{"compound": "Fr2LiGaF6", "space_group": "P-3m1", "system": "Fr on F's site", "method": "ML-r²SCAN with HSE06 band edges", "remark": "further charges may be stable", "transition level above valence band (0/-1) [eV]": 7.49}
{"compound": "ZnAl10O16", "space_group": "#160", "system": "Li_{Zn} center", "method": "ML-HSE06", "remark": "further charges may be stable", "transition level above valence band (0/-1) [eV]": 0.68}
{"compound": "La3ZnAlS7", "space_group": "#173", "system": "Cr_{Zn} center", "method": "ML-r²SCAN with HSE06 band edges", "remark": "further charges may be stable", "transition level above valence band (0/-1) [eV]": 2.47}
{"compound": "Sc2AlSi9N15", "space_group": "#33", "system": "Zn_{Si} center", "method": "ML-HSE06", "remark": "further charges may be stable", "transition level above valence band (0/-1) [eV]": 0.81}
{"compound": "Sr(AsF6)2", "space_group": "#14", "system": "v_{F} center", "method": "ML-r²SCAN+rVV10 with HSE06 band edges", "remark": "further charges may be stable", "transition level above valence band (0/-1) [eV]": 5.21}
{"compound": "Si2Se3S", "space_group": "Cm", "system": "Cl on S's site", "method": "ML-r²SCAN+rVV10 with HSE06 band edges", "remark": "further charges may be stable", "transition level above valence band (0/-1) [eV]": 2.08}
{"compound": "Cs3TaO4", "space_group": "#15", "system": "v_{O} center", "method": "ML-HSE06", "remark": "further charges may be stable", "transition level above valence band (0/-1) [eV]": 5.49}
{"compound": "kesterite-type Cu2ZnSnS4", "system": "Dy on Sn's site", "method": "ML-DD-RSH-CAM", "remark": "further charges may be stable; 4f levels left out", "transition level above valence band (0/-1) [eV]": 0.62}
{"compound": "YNbCo2Sb2", "space_group": "#115", "system": "Cr_{Sb} center", "method": "ML-HSE06", "remark": "further charges may be stable", "transition level above valence band (0/-1) [eV]": 0.58}
{"compound": "Y3AlTe6", "space_group": "#36", "system": "Al_{Y} center", "method": "ML-r²SCAN with HSE06 band edges", "remark": "further charges may be stable", "transition level above valence band (0/-1) [eV]": 1.52}
{"compound": "ScNbO4", "space_group": "P2/c", "system": "Sc on Nb's site", "method": "ML-r²SCAN with HSE06 band edges", "remark": "further charges may be stable", "transition level above valence band (0/-1) [eV]": 1.14}
{"compound": "AgCuCdSiTe4", "space_group": "#82", "system": "In_{Cd} center", "method": "ML-r²SCAN+rVV10 with HSE06 band edges", "remark": "further charges may be stable", "transition level above valence band (0/-1) [eV]": 1.11}
{"compound": "MgGa3SnP5", "space_group": "P1", "system": "Mg vacancy", "method": "ML-r²SCAN+rVV10 with HSE06 band edges", "remark": "further charges may be stable", "transition level above valence band (0/-1) [eV]": 0.57}
{"compound": "GeSiB5", "space_group": "#12", "system": "B_{i} center", "method": "ML-r²SCAN with HSE06 band edges", "remark": "further charges may be stable", "transition level above valence band (0/-1) [eV]": 1.87}
{"compound": "CdGa4As4Se", "space_group": "#15", "system": "v_{Cd} center", "method": "ML-HSE06", "remark": "further charges may be stable", "transition level above valence band (0/-1) [eV]": 0.07}
{"compound": "NbBiO4", "space_group": "#33", "system": "Nb_{i} center", "method": "ML-HSE06", "remark": "further charges may be stable", "transition level above valence band (0/-1) [eV]": 3.54}